Estimated by a model fitted to DFT

[estimated HSE06] 4H-SiC, complex of nitrogen on the silicon site and a tin atom occupying a silicon site: binding energy evaluated at the valence band's top = 0.28 eV
[ML-r2SCAN] HfO2 (Pca21), interstitially diffusing As in charge state +1, polar orthorhombic: energy barrier for diffusion (excluding formation) = 1.41 eV